We used a machine-learned model to estimate what the named method would give for every value below; these are not calculations or measurements. Some random noise has been added.

With the ML-predicted r2SCAN+rVV10 functional, the relaxed work of separation (cost per unit area of detaching the film, with the impurity on the more favourable face) for CoAl(110) in contact with ε-TaN-structured TaN(11$\bar{2}$0) across an interface containing 6.4e14 Mn atoms per square centimetre (remark: this method has passed no lab check, and failed one on pairs that react) works out to 2.88 J m⁻².
The ML-predicted r²SCAN prediction for the relaxed interfacial work of separation of the Tl(0001)/β-gallia-structured Ga$_{2}$O$_{3}$(100) stack with 2.1e14 H atoms per square centimetre between the layers (remark: not checked against measurements) is about 0.4 J m⁻².
The short answer is that the ML-predicted r²SCAN film-substrate work of separation (including relaxation, with the impurity remaining on the surface where it is more stable) for a layer of Mo(110) on a substrate of La$_{2}$O$_{3}$(0001) with 12.2 atoms of S per square nanometre sandwiched between them (remark: not checked against measurements) is 0.21 J m⁻².
Based on ML-predicted r²SCAN, the relaxed work of separation (cost per unit area of detaching the film, with the impurity on the more favourable face) for NiGe(111) covered first with O impurities at 5.7e14 cm⁻² and then with TiAl(101) (remark: not checked against measurements) is estimated at 1.2 J m⁻².
Entry for W(110) bonded to ScB$_{2}$(10$\bar{1}$1) with H impurities at 8.4e14 cm⁻² in between (remark: this method has passed no lab check, and failed one on pairs that react): ML-predicted r2SCAN+rVV10 relaxed film-substrate work of separation = 2.17 J m⁻².
Entry for Ru(0001) deposited over 5.8 atoms/nm² of N on LiF(001) (remark: not checked against measurements): ML-predicted r²SCAN relaxed work of separation (cost per unit area of detaching the film, with the impurity on the more favourable face) = about 0.1 J m⁻².
Based on ML-predicted r2SCAN+rVV10, the relaxed work of separation (cost per unit area of detaching the film, with the impurity on the more favourable face) for the Cu(111)/Pd$_{2}$Si(10$\bar{1}$1) interface after the addition of 9.4 Zr atoms per square nanometre (remark: this method has passed no lab check, and failed one on pairs that react) is estimated at 3.7 J m⁻².
With ML-predicted r²SCAN, the relaxed work of separation (impurity left on the energetically preferred surface) for Cd(0001) in contact with B-ended ScB$_{2}$(11$\bar{2}$1) across an interface containing 7.2e14 H atoms per square centimetre (remark: not checked against measurements) is 0.6 J m⁻².
[ML-predicted r²SCAN] The work of separation (relaxed, with the impurity staying on whichever surface gives the lower energy) for an interface holding F at 3.2 atoms per nm² between Be(0001) and Mo-ended MoB$_{2}$(0001) (remark: not checked against measurements) is 2.2 J m⁻².
The entry for an interface holding N at a coverage of 1.67 ML between Sb(0001) and Mo-ended Mo$_{3}$Si(001) (remark: this method has passed no lab check, and failed one on pairs that react) records the ML-predicted r2SCAN+rVV10 relaxed work of separation (cost per unit area of detaching the film, with the impurity on the more favourable face) as 0.27 J m⁻².
Q: What is the ML-predicted r2SCAN+rVV10 interfacial work of separation for the CuAu(101)-on-MoO$_{2}$($\bar{1}$01) interface carrying 5.5e14 atoms/cm² of H (remark: this method has passed no lab check, and failed one on pairs that react)? A: 0.6 J m⁻².
Within ML-predicted r2SCAN+rVV10, the work of adhesion (energy per area to part the interface into relaxed surfaces, leaving the impurity where the energy is lower) for the Pd(111)/CaO(110) interface with 1/2 ML of C (remark: this method failed a lab check: a work of adhesion's change between two substrates) comes to 2.4 J m⁻².
